# Values estimated by a neural network for possibly hypothetical materials (not first-principles results)

When a-Al2O3 covered by Fe3Cd is calculated with ML-r2SCAN (remark: a learned potential made the glass), the unrelaxed W_sep is 0.65 J/m².

We ran ML-r2SCAN+U on CaMgMo2F12 (P1) (remark: without LO-TO splitting) and found that its ω_max(Γ) is 673 cm-1.

When the KTa0.5Sb0.5O3/Ba0.5Ca0.5HfS3 interface, pseudomorphic on SrTiO3(001) is calculated with an ML model of a dielectric-dependent hybrid + SOC (remark: this method failed a lab check), the conduction band lineup (Ba0.5Ca0.5HfS3 measured from KTa0.5Sb0.5O3) is -0.64 eV.

We ran ML-r2SCAN on a-(ZnO)0.74(TiO2)0.15(SiO2)0.06(SnO2)0.05 (remark: a learned potential made the glass) and found that its static relative permittivity εr is 14.5.